Al3Ga2Zr (R-3m) by ML-HSE06 -> estimated band gap 0.00 eV
MnAg2GeS4(110) (Pmn21), from the bulk band edges by ML-r²SCAN -> ionization energy 5.60 eV
UHfNb2C4 (R3m), (01-18) surface by ML-r²SCAN -> adsorption energy of CO by r2SCAN -1.56 eV
junction between PbSnO3 and BaTi0.75Zr0.25O3 on a (001) PbZrO3 substrate by an ML model of a dielectric-dependent hybrid + SOC (remark: this method failed a lab check) -> hole barrier from the first layer into the second 0.39 eV